{"compound": "rhombohedral Ta32MnAl15Ru2Rh6", "space_group": "R3m, No. 160", "method": "ML-DFT (r2SCAN)", "bulk modulus B [GPa]": 201}
{"compound": "orthorhombic Ge3Pt3Se8S4", "space_group": "Fmmm, No. 69", "system": "temperature: 300", "method": "ML-r2SCAN+rVV10", "average lattice thermal conductivity κ_L at 300 K without isotope scattering (Boltzmann transport equation, r2SCAN) [W/m-K]": 11.3}
{"compound": "tetragonal Sr2SnO4", "space_group": "P4_2/ncm, No. 138", "system": "interstitial B", "method": "an ML model of the study of a defect (r2SCAN, against HSE06's band edges, with one trapped carrier's self-interaction removed)", "remark": "further charges may be stable", "ΔH_f of the defect at E_F = E_VBM + E_g/2 in its most favorable growth limit [eV]": 1.59}
{"compound": "monoclinic K2CrP2S7", "space_group": "C2/m, No. 12", "method": "ML-r2SCAN+rVV10", "bulk modulus B [GPa]": 20.5}